Tl2PdAs2Se6 (Pmm2)
functional: ML-r2SCAN+rVV10
modulus of rigidity (G): 10 GPa

As4H10 (P6_3/mmc)
functional: ML-r2SCAN+rVV10
effective mass (holes): 1.0 m₀